# Surrogate-model predictions for real and hypothetical materials (not calculations)

We ran ML-DFT (r2SCAN) on La2Ni3AgGe4 (#115) and found that its magnetisation μ0M is 0.037 T.

We ran ML-DFT (r2SCAN) on Cs2Bi2(SeO3)3F2 (#1) and found that its optical polarizability is 34.0 Å³ per formula unit.

When Ra2La4As3O2 (#139) is calculated with ML-r2SCAN+rVV10, the C33 is 94 GPa.

We ran ML-DFT (r2SCAN) on NiIr3As2 (#115) and found that its reflectivity (633 nm) is 53.3 %.

We ran ML-r2SCAN+U on TbCrGeO5 (#55) (temp. 300 K) and found that its median group speed of heat-conducting phonon modes is 3.35 km/s.

We ran ML-DFT (r2SCAN) on Sr3Sc2Fe2O3 (#215) and found that its largest site-resolved magnetic moment is 2.69 μB.

When Ti6NbRu5 (#71) is calculated with ML-DFT (r2SCAN), the Fermi-level density of states is 0.62 per eV per atom.

When Cu3Tl2Sn (#191) is calculated with ML-DFT (r2SCAN), the density of states at the Fermi energy including spin-orbit interaction is 0.346 per eV per atom.

We ran ML-r2SCAN+rVV10 on NpSbTe (P4/nmm) and found that its current spin polarisation P is -44 %.

When Y3In4Ga5Co2Cu (#166) is calculated with ML-DFT (r2SCAN), the C13 is 48 GPa.

We ran ML-r2SCAN+rVV10 on NaAlC6H3F5 (#4) and found that its estimated volume deformation potential of the minimum direct band gap is 0.22 eV.

We ran ML-DFT (r2SCAN) on BiNaSe (Pbca) and found that its F_vib(600 K) is -236 meV per atom.